Surrogate-model predictions

Crystal, Method, Remark, Work of separation [J/m²]
R-3m CdCl2(0001) on Fm-3m NaCl(110), surrogate r2SCAN+rVV10, -, 0.2
RbSmS2 (0001) covered by Ge2As2Te5 (0001), surrogate r2SCAN+rVV10, -, 0.3
LaMg2 (110) covered by Co2MnSn (100), surrogate r2SCAN+rVV10, -, 3.2
CuZn(110) on BeAl2O4(101) (olivine structure), surrogate r2SCAN+rVV10, this method failed a lab check: a work of adhesion's change between two substrates, 0.9
FeP2 (001) covered by Ta3N5 (001), surrogate r2SCAN+rVV10, -, 2.2
NbGe2 (10-10) covered by LiPd (10-11), surrogate r2SCAN+rVV10, -, 2.7
cubic CdS (110) covered by V3Sb (110), surrogate r2SCAN+rVV10, this method failed a lab check: work of separation, 2.8
CrBr3 (0001) covered by CdF2 (111), surrogate r2SCAN+rVV10, -, 0.3
Ba (110)/TaN-terminated TaN (11−21) (ε-TaN structure), surrogate r2SCAN+rVV10, "this method has passed no lab check, and failed one on pairs that react", 2
GeS (100) covered by ZnGa2Te4 (001), surrogate r2SCAN+rVV10, -, 0.4
MgAl2Se4 (0001) covered by Pd4S (100), surrogate r2SCAN+rVV10, this method failed a lab check: work of separation, 0.8
Sr2Nb5O9 (001) covered by Nb (100), surrogate r2SCAN+rVV10, -, 2.4